Formula, Space group, Theory, G [GPa]
Mn3GeI4Br4, P21212, ML-r²SCAN, 7.2